# Learned estimates of DFT results for real and hypothetical materials

With ML-HSE06, on the structure from r²SCAN+U, we obtain for Na3TiP3O9N [P1] an optical dielectric constant of 2.6.

Calculations on elpasolite SmNaCs2Cl6 with ML-r²SCAN+rVV10 yield an electron effective mass of 1.9 mₑ.

With ML-r²SCAN, we obtain for Hf2AlO3 [Pmma] a shear modulus G of 115 GPa.

Calculations on K6BrCl5 [C2/m] with ML-r²SCAN+rVV10 yield an estimated band gap Eg of 5.6 eV.